Estimated by a model fitted to DFT

crystal & symmetry & case & theory & result \\
\hline
wurtzite GaN & P63mc & Ge substituting for Ga paired with one Be atom in an interstitial position at nearest-neighbour distance & estimated HSE06 & fixed-charge binding energy (q = +3) -1.04 eV \\
α-Al2O3 & - & Br on the O sublattice adjacent to N at a site normally held by O & ML-predicted HSE06 & fixed-charge binding energy for Br_O(-1) + N_O(-1) → Br_O–N_O(-2) -0.05 eV \\
zinc-blende SiGe & - & B_Ge substitution beside arsenic substituting for germanium, an ordered alloy & surrogate HSE06 & fixed-charge binding energy (q = 0) 0.24 eV \\
zinc-blende GaAs & F-43m & S substituting for As adjacent to one N atom in an interstitial position & ML-estimated HSE06 & association energy for S_As(+1) + N_i(0) → S_As–N_i(+1) 0.24 eV \\
anatase TiO2 & I41/amd & vacant Ti site and a single B atom replacing Ti on neighbouring sites & ML-estimated HSE06 & energy lowering upon pairing, B_Ti(-1) + v_Ti(-4) → B_Ti–v_Ti(-5) 0.2 eV \\
ferroelectric orthorhombic HfO2 & - & Hf monovacancy with a single Be atom replacing Hf as its nearest neighbour & estimated HSE06 & binding energy for all-neutral constituents 1.84 eV \\
low quartz (SiO2) & - & Cu on Si's site next to F on O's site & ML-HSE06 & binding energy evaluated at the conduction band's bottom -0.31 eV \\
diamond-cubic Ge & - & substitutional S on the Ge sublattice next to an O atom at an interstitial site & ML-predicted HSE06 & binding energy (positive if they attract) (S_Ge(+1) + O_i(0) → S_Ge–O_i(+1)) 0.47 eV \\
diamond cubic Si & Fd-3m & complex of Te at a Si site and a Mn_i interstitial & ML-estimated HSE06 & binding energy (positive if they attract) (Te_Si(+1) + Mn_i(+1) → Te_Si–Mn_i(+2)) 0.26 eV \\
hexagonal La2O3 & - & complex of F at an O site and I replacing an O atom & estimated HSE06 & pair binding energy for a Fermi level at mid-gap 0.2 eV \\
diamond & - & Lu on the C sublattice with one K atom in an interstitial position as its nearest neighbour & ML-HSE06 & energy gain upon Lu_C(-1) + K_i(+1) → Lu_C–K_i(0) 1.96 eV \\
HfZrO4 & Pc & Mn atom occupying a Zr site next to a missing Hf atom, an ordered alloy & surrogate HSE06 & binding energy of the neutral pair 0.7 eV \\
β-Si3N4 & - & Al_Si-Sc_Si pair & ML-estimated HSE06 & binding energy of the neutral pair 0.38 eV \\
bixbyite In2O3 & - & complex of the Mo_In substitutional defect and Na on the In sublattice at nearest-neighbour separation & ML-HSE06 & binding energy of the neutral pair 4.91 eV \\
hexagonal BN & - & nearest-neighbour pair of W substituting for B and substitutional La on the B site & surrogate HSE06 & binding energy (Fermi level at mid-gap) 0.85 eV \\
zinc-blende AlAs & - & F on the As site next to Te in place of one As atom & ML-HSE06 & defect-pair binding energy for F_As(0) + Te_As(+1) → F_As–Te_As(+1) 0.64 eV \\
monoclinic ZrO2 & - & Ga occupying one Zr site and the Sn-on-Zr substitution side by side & estimated HSE06 & association energy for Ga_Zr(0) + Sn_Zr(0) → Ga_Zr–Sn_Zr(0) 0.19 eV \\
4H-SiC & P63mc & Bi at a C site next to a Zr atom occupying a C site & estimated HSE06 & charge-neutral pair binding energy 0.52 eV \\
InGaZnO4 & P2/m & Sr_Zn-Ti_Ga pair, an ordered alloy & estimated HSE06 & complex binding energy, Sr_Zn(0) + Ti_Ga(+1) → Sr_Zn–Ti_Ga(+1) 0.11 eV \\
litharge-type SnO & - & C on the Sn sublattice with Si on the Sn sublattice as its nearest neighbour & estimated HSE06 & complex binding energy, C_Sn(+2) + Si_Sn(0) → C_Sn–Si_Sn(+2) 0.51 eV \\
In0.5Ga0.5As, with In and Ga in alternate (001) planes (the real alloy is mostly random) & - & F on As's site next to La on In's site & ML-estimated HSE06 & fixed-charge binding energy for F_As(+1) + La_In(0) → F_As–La_In(+1) 0.89 eV \\
bulk 2H-WS2 & - & Si at a site normally held by W and N occupying one S site side by side & ML-estimated HSE06 & binding energy (positive if they attract) (between neutral defects) 0.09 eV \\
rutile GeO2 & - & Ta at a Ge site next to a K atom at an interstitial site & estimated HSE06 & reaction energy gain for Ta_Ge(+1) + K_i(+1) + 2 e⁻ → Ta_Ge–K_i(0) -0.24 eV \\
zircon, ZrSiO4 & - & nearest-neighbor pair of nitrogen in place of one oxygen atom and copper substituting for zirconium & ML-predicted HSE06 & charge-conserving binding energy for Cu_Zr(-2) + N_O(-1) → Cu_Zr–N_O(-3) -0.22 eV \\